{"compound": "Sc4TiN4", "space_group": "I4/m", "method": "ML-r2SCAN", "vibrational free energy (100 K) [meV/atom]": 66.8}